Estimates, from a fitted model

# ML-estimated band gap energy [electron volts]; ML-estimated Young's modulus [gigapascals]; ML-estimated bulk modulus B [gigapascals]; ML-estimated characteristic Debye temperature [K]
ZrLaF7: 8.41 68 45 315
Cs2AgBiBr5.8I0.2: 2.17 23 23 135
HoFe0.6Cr0.4O3: 1.89 220 180 472
GaGe12: 0.67 100 70 332
InBi2Se4Cl0.99Br0.01: 1.15 45 39 177
GaSnBS4: 2.44 52 32 276
Cd2SnGeS4: 1.94 46 39 214
Zn2W3O8 (P63mc): 1.83 200 180 415
LaCsGeSe4: 2.54 28 19 159
CuIn0.67Ga0.33Se2: 1.17 65 60 233
CsNa0.05Li0.95MoO4: 4.29 31 24 230
Zn2Ta2O7: 3.97 170 140 405
ErRbCs2I6: 3.88 15 11 102
Li0.89Ag0.11GaSe2: 2.69 50 41 246
Gd3Si2WI3O10: 2.84 80 64 274
In1.8Al0.2FeSe4: 1.32 45 39 200
H1.2Cl0.8: 8.08 8.0 5.2 171
CdGa1.8Sb0.2Se4 (I-4): 2.29 52 41 218
SrSc2Co0.6Cu0.4O5: 2.34 190 150 512
TmI3O9: 4.13 58 44 244
Ba2Y0.85Nb0.15TaO6: 4.14 220 150 441
SnI0.3Cl1.7: 3.46 24 24 153
K2S0.3Se0.7 (Fm-3m): 1.91 24 19 211
Cs0.75Rb0.25TaN2 (I-42d): 2.40 90 66 240